Estimated by a model fitted to DFT

surrogate r²SCAN+rVV10 run on chalcopyrite-type ZnSnSb2(110) on orthorhombic PtO2(100) finished: interface separation energy = 2.27 J/m2
surrogate r²SCAN+rVV10 run on P63/mmc K3P(0001) on R-3c IrF3(0001) finished: interface separation energy = 2.06 J/m2
surrogate r²SCAN+rVV10 run on B2 NdHg(100) on hexagonal Mg(0001) finished: interface separation energy = 1.52 J/m2
surrogate r²SCAN+rVV10 run on rhombohedral Bi4Te3(10-14) on rhombohedral RbNdSe2(0001) finished: interface separation energy = 0.4 J/m2
surrogate r²SCAN+rVV10 run on monoclinic Nb2Se(100) on trigonal CaCd2Sb2(01-11) (remark: this method failed a lab check: work of separation) finished: interface separation energy = 0.9 J/m2
surrogate r²SCAN+rVV10 run on tetragonal MnIr(112) on cubic C(111) (remark: this method failed a lab check: work of separation) finished: interface separation energy = 4.24 J/m2
surrogate r²SCAN+rVV10 run on marcasite-type OsSb2(010) on orthorhombic LaRhO3(001) finished: interface separation energy = 1.86 J/m2
surrogate r²SCAN+rVV10 run on cubic CoSi(110) on cubic AlP(110) (remark: this method failed a lab check: work of separation) finished: interface separation energy = 1.54 J/m2
surrogate r²SCAN+rVV10 run on Fm-3m HoN(100) on Fd-3m Si(111) finished: interface separation energy = 1.94 J/m2
surrogate r²SCAN+rVV10 run on cubic LaMg(111) on rhombohedral MgPSe3(0001) (remark: this method failed a lab check: work of separation) finished: interface separation energy = 2.26 J/m2
surrogate r²SCAN+rVV10 run on rock-salt ThGe(100) on hexagonal Ti(10-10) finished: interface separation energy = 2.86 J/m2
surrogate r²SCAN+rVV10 run on Fm-3m Co2MnSi(111) on Cmmm Nb5B6(010) finished: interface separation energy = 5.15 J/m2
surrogate r²SCAN+rVV10 run on CsCl-type TbMg(100) on B1 CdO(100) (remark: this method failed a lab check: work of separation) finished: interface separation energy = 3 J/m2
surrogate r²SCAN+rVV10 run on rhombohedral Sb(0001) on cubic Laves phase MgCu2(111) finished: interface separation energy = 1.32 J/m2
surrogate r²SCAN+rVV10 run on Ta-terminated tungsten carbide-type TaN(10−11)/La(001) interface (remark: this method has passed no lab check, and failed one on pairs that react) finished: work of interfacial separation per unit area = 2.77 J/m2
surrogate r²SCAN+rVV10 run on Fm-3m AgCl(100) on F-43m GaP(100) finished: interface separation energy = 1.02 J/m2
surrogate r²SCAN+rVV10 run on cubic Laves phase NdMg2(110) on cubic TiN(100) finished: interface separation energy = 1.61 J/m2
surrogate r²SCAN+rVV10 run on orthorhombic RuGa2(111) on trigonal ThCu2P2(10-11) finished: interface separation energy = 1.55 J/m2
surrogate r²SCAN+rVV10 run on rhombohedral Bi(01-12) on tetragonal Ta5Ge3(110) finished: interface separation energy = 2.14 J/m2
surrogate r²SCAN+rVV10 run on cubic Ba2MgWO6(110) on cubic Si(100) finished: interface separation energy = 1.57 J/m2
surrogate r²SCAN+rVV10 run on tetragonal Mn2Au(103) on rhombohedral Bi3Se4(0001) finished: interface separation energy = 1.51 J/m2
surrogate r²SCAN+rVV10 run on P-6m2 LiPd(0001) on R-3m KDyS2(10-14) (remark: this method failed a lab check: work of separation) finished: interface separation energy = 1.35 J/m2
surrogate r²SCAN+rVV10 run on rhombohedral PtTe(0001) on orthorhombic Sr2Ta2O7(010) (remark: this method failed a lab check: work of separation) finished: interface separation energy = 0.36 J/m2
surrogate r²SCAN+rVV10 run on tetragonal TiAl(110) on cubic CsPbCl3(110) (remark: this method failed a lab check: work of separation) finished: interface separation energy = 0.66 J/m2
surrogate r²SCAN+rVV10 run on hexagonal Ta4AlC3(0001) on hexagonal Ti(10-11) finished: interface separation energy = 4.77 J/m2
surrogate r²SCAN+rVV10 run on tetragonal CrO2(110) on body-centered cubic Mo(100) finished: interface separation energy = 3.29 J/m2
surrogate r²SCAN+rVV10 run on orthorhombic ZrGe2(021) on rhombohedral PdCoO2(0001) finished: interface separation energy = 4.17 J/m2
surrogate r²SCAN+rVV10 run on I41/amd Sn(110) on Pm-3n V3Si(100) finished: interface separation energy = 2.88 J/m2
surrogate r²SCAN+rVV10 run on anti-ThCr2Si2-type Gd2BiO2(001) on orthorhombic ZrGeTe4(010) (remark: this method failed a lab check: work of separation) finished: interface separation energy = 2.02 J/m2
surrogate r²SCAN+rVV10 run on orthorhombic Pt2Ge3(001) on rhombohedral PtTe(0001) finished: interface separation energy = 0.95 J/m2
surrogate r²SCAN+rVV10 run on P-3m1 Ta2C(0001) on Pm-3m YAg(111) finished: interface separation energy = 3.37 J/m2
surrogate r²SCAN+rVV10 run on hexagonal MoN(11-20) on cubic LaCd(111) finished: interface separation energy = 3.01 J/m2